Machine-learning estimates, not calculations

ML-estimated r²SCAN+rVV10 predicts that a film of P-6m2 tungsten carbide (11-20) on P4/mmm NbRu(111) has a work of interfacial separation of 4.97 J/m².
ML-estimated r²SCAN+rVV10 predicts that I4/mmm WSi2(001) on P41212 SiO2(100) (remark: this method failed a lab check: work of separation) has a work of interfacial separation of 2.53 J/m².
ML-estimated r²SCAN+rVV10 gives a film of R-3m Bi₂Te₂Se(0001) on R-3m sodium lutetium sulfide (0001) a work of interfacial separation of 0.33 J/m².
ML-estimated r²SCAN+rVV10 gives Ag(111) on GaN(11−20) (wurtzite structure) (remark: this method failed its lab check) a work of separation (WoS) of 1.2 J/m².
ML-estimated r²SCAN+rVV10 gives a film of R-3m cadmium cyanamide (01-12) on I-42m silver zinc tin sulfide (001) a work of interfacial separation of 0.52 J/m².
ML-estimated r²SCAN+rVV10 gives Pm-3m TiRu(111) on Im-3m Mo(110) a work of interfacial separation of 4.8 J/m².
ML-estimated r²SCAN+rVV10 gives a film of P-4m2 CdZnTe₂(100) [zincblende (110)] on Pnma distrontium silicide (100) a work of interfacial separation of 1.12 J/m².
ML-estimated r²SCAN+rVV10 predicts that Fd-3m TiW(100) [bcc (100)] on P4/mmm PdHg(111) has a work of interfacial separation of 3.69 J/m².
ML-estimated r²SCAN+rVV10 predicts that a film of I4/m Ti₄O₅(001) on Pnma Pd₃B(110) has a work of interfacial separation of 2.38 J/m².
ML-estimated r²SCAN+rVV10 predicts that I4/m Zr5Te4(100) on P21/m Ir4Si5(001) has a work of interfacial separation of 1.42 J/m².
ML-estimated r²SCAN+rVV10 predicts that a film of I4₁md tantalum arsenide (001) on P2₁/m tantalum trisulfide (10-2) has a work of interfacial separation of 2.89 J/m².
ML-estimated r²SCAN+rVV10 gives a film of I4/mmm protactinium(101) on P-3m1 AgScSe₂(10-12) (remark: this method failed a lab check: work of separation) a work of interfacial separation of 2.21 J/m².
ML-estimated r²SCAN+rVV10 predicts that a film of Pnma nickel germanide (001) on P2₁2₁2 Pd₇Se₄(010) has a work of interfacial separation of 2.58 J/m².
ML-estimated r²SCAN+rVV10 gives Fm-3m Ni(100) on P-6m2 TaN(10-10) a work of interfacial separation of 3 J/m².
ML-estimated r²SCAN+rVV10 predicts that Pca21 CoAsS(010) on P4/nmm SrTiN2(001) has a work of interfacial separation of 0.87 J/m².
ML-estimated r²SCAN+rVV10 predicts that a film of P6₃/m Nb₃Se₄(10-10) on P-3m1 titanium ditelluride (0001) has a work of interfacial separation of 0.92 J/m².
ML-estimated r²SCAN+rVV10 gives a film of P-6m2 molybdenum phosphide (10-10) on I4/mmm Rb₂HgO₂(001) (remark: this method failed a lab check: work of separation) a work of interfacial separation of 0.44 J/m².
ML-estimated r²SCAN+rVV10 gives P6/mmm NbAu2(10-10) on Pm-3m HoMg(100) a work of interfacial separation of 3.75 J/m².
ML-estimated r²SCAN+rVV10 predicts that a film of R-3m RbLuSe₂(11-20) on Pnma LaAsTe(101) has a work of interfacial separation of 0.58 J/m².
ML-estimated r²SCAN+rVV10 gives Immm CsO(011) on P63mc AlN(11-20) a work of interfacial separation of 0.36 J/m².
ML-estimated r²SCAN+rVV10 predicts that a film of Pm-3m BaMoO₃(100) on Pnma strontium stannate (010) (remark: this method failed a lab check: work of separation) has a work of interfacial separation of 2.99 J/m².
ML-estimated r²SCAN+rVV10 predicts that chromium(110) on 4H-type silicon carbide (10−10) (remark: this method failed its lab check) has a work of separation (WoS) of 3.45 J/m².
ML-estimated r²SCAN+rVV10 predicts that a film of Fm-3m lanthanum dihydride (111) on P-3m1 platinum ditelluride (0001) has a work of interfacial separation of 1.8 J/m².
ML-estimated r²SCAN+rVV10 predicts that P213 PtAl(111) on Fm-3m HgF2(111) (remark: this method failed a lab check: work of separation) has a work of interfacial separation of 3.4 J/m².
ML-estimated r²SCAN+rVV10 predicts that a film of P-6m2 tungsten carbide (10-10) on I4/m Hf₅Te₄(110) has a work of interfacial separation of 2.19 J/m².
ML-estimated r²SCAN+rVV10 predicts that a film of Fm-3m cobalt(100) on Pcca BiGaO₃(001) (remark: this method failed a lab check: work of separation) has a work of interfacial separation of 1.32 J/m².
ML-estimated r²SCAN+rVV10 predicts that Sc(0001) on ZrO2(001) (tetragonal zirconia structure) (remark: this method failed a lab check: a work of adhesion's change between two substrates) has a work of separation (WoS) of 2.62 J/m².
ML-estimated r²SCAN+rVV10 predicts that Pnma LaFeO3(100) on Pnma SrSnO3(101) has a work of interfacial separation of 1.73 J/m².
ML-estimated r²SCAN+rVV10 predicts that a film of Pm-3m CoGa(110) on P4/mmm TiAlN₂(001) [rock salt (100)] has a work of interfacial separation of 2.61 J/m².
ML-estimated r²SCAN+rVV10 predicts that Pmmn Cu3Ge(100) on I41/amd Sn(100) has a work of interfacial separation of 1.57 J/m².
ML-estimated r²SCAN+rVV10 predicts that a film of I-43d Cu₁₅Si₄(100) on Fm-3m rubidium hydride (100) (remark: this method failed a lab check: work of separation) has a work of interfacial separation of 0.93 J/m².
ML-estimated r²SCAN+rVV10 gives P63/mmc WB2(0001) on P6/mmm LaZn5(0001) a work of interfacial separation of 4.09 J/m².